Machine-learning estimates, not calculations

film of YAg(110) on CaHI(001) by surrogate r²SCAN+rVV10 (remark: this method failed a lab check: work of separation) => interface separation energy 0.35 J m-2
film of TaTe<sub>2</sub>(20-1) on BiOF(001) by surrogate r²SCAN+rVV10 (remark: this method failed a lab check: work of separation) => interface separation energy 0.3 J m-2